formula & space group & system & method & remark & result \\
\hline
Co(0001) on W5Si3(101) (W5Si3 structure) & - & - & ML-r2SCAN+rVV10 & this method failed a lab check & ideal work of separation 4.3 J/m² \\
Nb3Sn2 & P4/mbm & (2 0 1) face & ML-r2SCAN & - & E_vac − EF 4.4 eV \\
PuCo2Ge2 & I4/mmm & (0 0 1) face & ML-RPBE & - & Cl adsorption energy (RPBE) -2.1 eV \\
CdBe3Se4 & P1 & (1 1 1) face & ML-r2SCAN+rVV10 & - & ionization potential 6.1 eV \\